Approximate values: calculated results with some random noise added.

Entry for Ni migration by the interstitial mechanism in InGaAs2 (P-4m2, ordered zinc-blende, charge 0): approximate hybrid DFT (HSE06) 3D migration barrier = about 0.4 eV.
For In migration by the vacancy mechanism in Au (Fm-3m, fcc, on Au's site, paired with a vacancy of Au), the approximate DFT (r2SCAN) activation energy for diffusion is about 1.0 eV.
What does approximate r²SCAN (VASP, relaxed) give for the shift in the Schottky barrier for electrons of Ga for Ge in the film (site 4, with 3 Ti, 2 Ge and 2 Si as neighbours) at a contact of amorphous Ti0.33(Si,Ge)0.67 on Si0.5Ge0.5, sample 3? about 0.2 eV.
Method: approximate DFT (r2SCAN); property: metastable trap level E_t − E_v (+1/+2); structure: interstitial O next to interstitial O in hexagonal La2O3 (P-3m1); value: about -0.1 eV.
For diffusion of rhodium-site nickel via rhodium vacancies in Rh, the highest solute-jump saddle-point energy E_sp expected from approximate DFT (r2SCAN) is about 1.24 eV.
Note on CaI2 on BiBrTe (remark: this method failed a lab check: barrier for holes): VBO (BiBrTe − CaI₂) with approximate r²SCAN+rVV10 with HSE06 band edges is about 1.12 eV.
The approximate DFT (r2SCAN) number for the ΔE relative to the closest pair (lowest found, q = -3, d = 4.94 Å) of the potassium–vacancy complex (K_Sn–Va_Sn) in α-SnO is about 0.20 eV.
According to approximate hybrid DFT (HSE06), the binding energy for neutral pair from neutral constituents (positive if bound) for the indium–vacancy complex (In_Ga–Va_Ga) in beta-Ga₂O₃ (remark: In_Ga–v_Ga can rearrange into a lower defect; v_Ga can rearrange into a lower defect) equals about 0.20 eV.
With the approximate hybrid DFT (HSE06) functional, the binding energy for neutral pair from neutral constituents (positive if bound) for an oxygen divacancy (Va_O–Va_O) in indium gallium zinc oxide InGaZnO₄ (P2/m, monoclinic, ordered alloy) works out to about 0.00 eV.
The short answer is that the approximate hybrid DFT (HSE06) trap level E_t − E_v (0/+1) for the gold–bismuth complex (Au_Si–Bi_Si) in Si is about 0.48 eV.
Q: What is the approximate r²SCAN+rVV10 with HSE06 band edges VBO (WSTe − Mo₀.₇₅W₀.₂₅Se₂) for the 2D heterostructure Mo₀.₇₅W₀.₂₅Se₂/WSTe (remark: this method failed a lab check: barrier for holes)? A: about 1.08 eV.
Based on approximate r²SCAN+rVV10 with HSE06 band edges, the VBO (ZrNBr − Bi₂Te₂Se) for the 2D heterostructure Bi₂Te₂Se/zirconium nitride bromide (remark: this method failed a lab check: barrier for holes) is estimated at about -1.32 eV.
Turning to the calcium–vacancy complex (Ca_Al–Va_O) in alpha-Al₂O₃, the approximate hybrid DFT (HSE06) acceptor ionization energy (-1/0) amounts to 4.76 eV.
Turning to the carbon–silicon complex (C_B–Si_B) in h-BN (P6₃/mmc, hexagonal), the approximate DFT (r2SCAN) acceptor ionization energy (-1/0) amounts to about 4.36 eV.
